Estimates from a network trained on simulations (not first-principles results):

Task: estimate the ML-GW (G0W0@HSE06) result for tetragonal Be2Cd3SeS4 (I-4m2).
Answer: predicted band gap 3.3 eV

Task: estimate the ML-hybrid DFT (HSE06) result for monoclinic HfTiMnIr (Cm).
Answer: predicted band gap 0.0 eV

Q: What does ML-hybrid DFT (HSE06) give for trigonal CsCaDySi3S9 (P3m1) (remark: 4f levels left out)?
A: The predicted band gap is 3.6 eV.

Q: What does ML-hybrid DFT (HSE06) give for monoclinic Tl6Cr2BiSb3Se3S9 (Cm)?
A: The predicted band gap is 1.2 eV.

Task: estimate the ML-hybrid DFT (HSE06) result for rhombohedral Ti3NbV2(PO4)6 (R3).
Answer: predicted band gap 1.3 eV

Task: estimate the ML-hybrid DFT (HSE06) result for cubic ScHfSn4 (Pm-3).
Answer: predicted band gap 0.0 eV

Q: What does ML-hybrid DFT (HSE06) give for orthorhombic NiSO4 (Pmn21)?
A: The predicted band gap is 5.2 eV.

Q: What does ML-hybrid DFT (HSE06) give for tetragonal GdMn2O4 (I41/a)?
A: The predicted band gap is 2.0 eV.

Task: estimate the ML-hybrid DFT (HSE06) result for tetragonal ZrTi2Cu (P4/mmm).
Answer: predicted band gap 0.0 eV

Task: estimate the ML-GW (G0W0@r2SCAN) result for orthorhombic BiMg2NbO6 (Fdd2).
Answer: predicted band gap 4.4 eV

Task: estimate the ML-HSE06+D3 result for cubic Ca5Ga2As6 (I213).
Answer: predicted band gap 0.9 eV

Task: estimate the ML-hybrid DFT (HSE06) result for trigonal Cs3Zn2MnF9 (P-3m1).
Answer: predicted band gap 5.0 eV

Q: What does ML-hybrid DFT (HSE06) give for Ta6Si2O11 (P-3m1)?
A: The predicted band gap is 1.0 eV.

Task: estimate the ML-hybrid DFT (HSE06) result for tetragonal Cs2RbMnH6 (I4/mmm).
Answer: predicted band gap 2.0 eV

Q: What does ML-hybrid DFT (HSE06) give for orthorhombic Cu6PdO8 (Immm)?
A: The predicted band gap is 1.8 eV.

Task: estimate the ML-GW (G0W0@r2SCAN) result for BaSrMgWO6 (F-43m).
Answer: predicted band gap 4.9 eV

Task: estimate the ML-hybrid DFT (HSE06) result for tetragonal Rb3Sn2Br7 (I4/mmm).
Answer: predicted band gap 1.3 eV

Q: What does ML-hybrid DFT (HSE06) give for triclinic MgScMoO5 (P1)?
A: The predicted band gap is 1.7 eV.

Task: estimate the ML-hybrid DFT (HSE06) result for rhombohedral VMoF6 (R-3).
Answer: predicted band gap 2.4 eV

Q: What does ML-hybrid DFT (HSE06) give for tetragonal ordered K0.5Rb0.5Tl4Br5 (P-4)?
A: The predicted band gap is 3.4 eV.

Task: estimate the ML-hybrid DFT (HSE06) result for monoclinic Mg3TeS2 (Cc).
Answer: predicted band gap 3.5 eV

Q: What does ML-hybrid DFT (HSE06) give for monoclinic Mg15TaSi16O48 (Cm)?
A: The predicted band gap is 2.2 eV.

Task: estimate the ML-PBE0 result for monoclinic Ba5Ge8O21 (C2/c).
Answer: predicted band gap 5.7 eV

Task: estimate the ML-hybrid DFT (HSE06) result for orthorhombic MgSc2Se2S2 (Pnma).
Answer: predicted band gap 2.3 eV

Q: What does ML-hybrid DFT (HSE06) give for Pb2Dy2O7 (Fd-3m) (remark: 4f levels left out)?
A: The predicted band gap is 2.4 eV.

Q: What does ML-hybrid DFT (HSE06) give for tetragonal RbKS (P4/nmm)?
A: The predicted band gap is 3.3 eV.

Task: estimate the ML-hybrid DFT (HSE06) result for triclinic AgCuPO4 (P-1).
Answer: predicted band gap 3.0 eV

Task: estimate the ML-hybrid DFT (HSE06) result for orthorhombic Ca4ZnN5 (Cmcm).
Answer: predicted band gap 0.0 eV

Q: What does ML-hybrid DFT (HSE06) give for Cs3K3Ta2Te4O4 (Fmm2)?
A: The predicted band gap is 2.7 eV.

Q: What does ML-hybrid DFT (HSE06) give for orthorhombic AuCOCl (Cmcm)?
A: The predicted band gap is 3.0 eV.

Q: What does ML-hybrid DFT (HSE06) give for tetragonal SrPbSeIF (P4/nmm)?
A: The predicted band gap is 1.9 eV.

Task: estimate the ML-hybrid DFT (HSE06) result for monoclinic LaGaTiO5 (C2/c).
Answer: predicted band gap 4.5 eV